A fitted model's guesses for known or invented materials (not calculations)

When a cubic LaMg2(111) contact to monoclinic La2Si2O7(011) is calculated with ML-r²SCAN+rVV10 with HSE06 band edges (remark: this method failed a lab check), the hole barrier height is 4.89 eV.
When a rhombohedral LiPb(10-11) contact to rhombohedral InSe(0001) is calculated with ML-r²SCAN+rVV10 with HSE06 band edges (remark: this method failed a lab check), the hole barrier height is 1.24 eV.
When P4/mmm TiAl(101) on I-42m Cu2ZnGeSe4(101) is calculated with ML-r²SCAN+rVV10 with HSE06 band edges (remark: this method failed a lab check), the hole barrier height is 0.65 eV.
When a cubic MgPd(110) contact to hexagonal MnTe(11-20) is calculated with ML-r²SCAN+rVV10 with HSE06 band edges (remark: this method failed a lab check), the hole barrier height is 0.44 eV.
We ran ML-r²SCAN+rVV10 with HSE06 band edges on a tetragonal Hf5Te4(100) contact to rhombohedral Bi2Te3(0001) (remark: this method failed a lab check) and found that its hole barrier height is 1.04 eV.
When a cubic AcH2(111) contact to tetragonal PbTiO3(100) is calculated with ML-r²SCAN+rVV10 with HSE06 band edges (remark: this method failed a lab check), the hole barrier height is 2.69 eV.
We ran ML-r²SCAN+rVV10 with HSE06 band edges on a cubic DyH2(111) contact to cubic GaAs(110) (remark: this method failed a lab check; 4f levels left out) and found that its hole barrier height is 0.69 eV.
When a hexagonal ZrNi3(0001) contact to hexagonal AlN(10-10) is calculated with ML-r²SCAN+rVV10 with HSE06 band edges (remark: this method failed a lab check), the hole barrier height is 2.77 eV.